A fitted model's guesses for real and hypothetical materials (not calculations)

We ran ML-r2SCAN+rVV10 on C2/m Pt3Si(10-1) on R-3m NiBr2(0001) (remark: this method failed a lab check) and found that its ideal work of separation is 0.40 J/m2.
When amorphous SiO₂/HfO₂ with a mixed-oxide dipole layer (50% In, 50% Sc) is calculated with ML-DFT-r2SCAN (remark: a learned potential made the glass; this method failed a lab check; the HfO2 is largely crystalline), the ΔVth is -0.121 V.
When the (10-10) surface of CsMgCl3 (space group P63/mmc) (from the bulk band edges) is calculated with ML-r2SCAN+rVV10, the E_vac − E_VBM is 6.60 eV.
We ran ML-r2SCAN+rVV10 on As₂₈Sb₂₄Se₄₈ glass (at.%) (remark: a learned potential made the glass) and found that its mass density ρm is 4.97 g/cm3.
When Cmc21 SrBi2Ta2O9(100) on I-42m Ag2BaGeS4(110) is calculated with ML-r2SCAN+rVV10 (remark: this method failed a lab check), the ideal work of separation is 0.85 J/m2.
When Ge₂Si₃₁Te₁₇Se₅₀ glass (at.%) is calculated with ML-DFT-r2SCAN (remark: a learned potential made the glass), the zero-frequency dielectric constant is 6.94.
We ran ML-DFT-r2SCAN on lithium in palladium at 750 K and found that its Gibbs free energy of grain boundary segregation is -0.01 eV.
We ran ML-r2SCAN with HSE06 band edges on F on S's site in CaY2S4 (space group Pnma) (remark: further charges may be stable) and found that its donor level (0/+) above Ev is 2.54 eV.